Surrogate-model predictions

Within estimated HSE06, mobile interstitial Co in the +3 charge state in ZrO2 (P21/c) (monoclinic) is found to have a diffusion barrier of 3.37 eV.